Surrogate-model predictions

Calculations on hexagonal Ta2AlC(0001) grown on tetragonal WB(001) with estimated r²SCAN+rVV10 yield an ideal work of separation of 5.86 J/m2.
Calculations on fcc Au(111) grown on orthorhombic HfSi(001) with estimated r²SCAN+rVV10 yield an ideal work of separation of 2.89 J/m2.
With estimated r²SCAN+rVV10, we obtain for C49 ZrSi2(010) grown on cubic ZnSe(100) (remark: this method failed a lab check: work of separation) an ideal work of separation of 1.77 J/m2.
With estimated r²SCAN+rVV10, we obtain for rhombohedral Bi3Se4(0001) grown on hexagonal TaS2(0001) an ideal work of separation of 0.3 J/m2.
Calculations on trigonal NiTe2(0001) grown on trigonal Ho2O2Se(0001) with estimated r²SCAN+rVV10 (remark: this method failed a lab check: work of separation) yield an ideal work of separation of 0.53 J/m2.
With estimated r²SCAN+rVV10, we obtain for cubic GeTe(111) grown on rhombohedral MgPdF6(0001) an ideal work of separation of 2.08 J/m2.
With estimated r²SCAN+rVV10, we obtain for antiperovskite K3OI(110) grown on cubic YNiBi(110) an ideal work of separation of 0.27 J/m2.
Calculations on CsCl-type YbIn(110) grown on tetragonal MgH2(101) with estimated r²SCAN+rVV10 (remark: this method failed a lab check: work of separation) yield an ideal work of separation of 1.04 J/m2.
With estimated r²SCAN+rVV10, we obtain for scheelite-type CaWO4(112) covered by Ni(001) (remark: this method failed a lab check: a work of adhesion's change between two substrates) an ideal work of separation of 1.11 J/m2.
With estimated r²SCAN+rVV10, we obtain for cubic LuMg(100) grown on tetragonal TaP(103) an ideal work of separation of 3.07 J/m2.
Calculations on cubic YMg(110) grown on orthorhombic LaYO3(110) with estimated r²SCAN+rVV10 (remark: this method failed a lab check: work of separation) yield an ideal work of separation of 1.6 J/m2.
With estimated r²SCAN+rVV10, we obtain for ZrO2(100) (polar orthorhombic hafnia type) covered by Zn(0001) (remark: this method failed a lab check: a work of adhesion's change between two substrates) an ideal work of separation of 0.57 J/m2.
With estimated r²SCAN+rVV10, we obtain for L12 ThRh3(111) grown on hexagonal NbSi2(0001) an ideal work of separation of 4.18 J/m2.
Calculations on orthorhombic RuB2(100) grown on emplectite BiCuS2(001) with estimated r²SCAN+rVV10 (remark: this method failed a lab check: work of separation) yield an ideal work of separation of 1.63 J/m2.
Calculations on orthorhombic LaRh(111) grown on hexagonal Dy(10-10) with estimated r²SCAN+rVV10 yield an ideal work of separation of 2.03 J/m2.
Calculations on Bi(0001) on B-ended ScB2(0001) (aluminium diboride structure) with estimated r²SCAN+rVV10 (remark: this method has passed no lab check, and failed one on pairs that react) yield an ideal work of separation of 1.57 J/m2.
With estimated r²SCAN+rVV10, we obtain for Fd-3m LiGa(110) on Pm-3m YZn(111) an ideal work of separation of 1.88 J/m2.
With estimated r²SCAN+rVV10, we obtain for tetragonal V3B2(201) grown on perovskite YScO3(100) (remark: this method failed a lab check: work of separation) an ideal work of separation of 2.45 J/m2.
Calculations on orthorhombic BiInO3(010) grown on cubic Mg2Sn(110) with estimated r²SCAN+rVV10 yield an ideal work of separation of 1.85 J/m2.
Calculations on tetragonal FePt(001) grown on rhombohedral MoB2(01-12) with estimated r²SCAN+rVV10 yield an ideal work of separation of 4.16 J/m2.
Calculations on TaN(11-20) (P-6m2) grown on cubic RbI(110) with estimated r²SCAN+rVV10 (remark: this method failed a lab check: work of separation) yield an ideal work of separation of 0.74 J/m2.
With estimated r²SCAN+rVV10, we obtain for Fm-3m Ir(110) on I4/mmm Bi2O2Se(103) (remark: this method failed a lab check: work of separation) an ideal work of separation of 2.31 J/m2.
With estimated r²SCAN+rVV10, we obtain for Pu2C3-type Y2C3(110) grown on hexagonal NbN(10-11) an ideal work of separation of 2.83 J/m2.
With estimated r²SCAN+rVV10, we obtain for cubic LuMg(110) grown on α-GaGeTe(0001) (remark: this method failed a lab check: work of separation) an ideal work of separation of 0.99 J/m2.
With estimated r²SCAN+rVV10, we obtain for hcp Os(10-11) grown on hexagonal Na3As(10-10) (remark: this method failed a lab check: work of separation) an ideal work of separation of 1.63 J/m2.
Calculations on tetragonal Co2B(101) grown on cubic TiN(100) with estimated r²SCAN+rVV10 yield an ideal work of separation of 2.36 J/m2.
Calculations on hexagonal Sc5Si3(0001) grown on cubic Ge(111) with estimated r²SCAN+rVV10 (remark: this method failed a lab check: work of separation) yield an ideal work of separation of 2.51 J/m2.
Calculations on cubic KCl(100) grown on orthorhombic Rb2PtS2(001) with estimated r²SCAN+rVV10 yield an ideal work of separation of 0.29 J/m2.
Calculations on perovskite LaLuO3(001) grown on cubic BaSnO3(110) with estimated r²SCAN+rVV10 yield an ideal work of separation of 2.95 J/m2.
With estimated r²SCAN+rVV10, we obtain for orthorhombic BiTi8O7(010) grown on MAX-phase Ti2GaN(0001) an ideal work of separation of 3.32 J/m2.
With estimated r²SCAN+rVV10, we obtain for Fd-3m Fe3O4(111) on Pm-3m ScAl3(111) an ideal work of separation of 2.58 J/m2.
With estimated r²SCAN+rVV10, we obtain for cubic MgSe2(100) grown on B1 NaI(100) an ideal work of separation of 0.45 J/m2.